ML-DFT (PBEsol) gives PtTe3 in R3m a formation energy of -0.24 eV/atom.
ML-r2SCAN meta-GGA predicts that tetragonal MgPd5Si in P4/mmm has a formation energy of -0.58 eV/atom.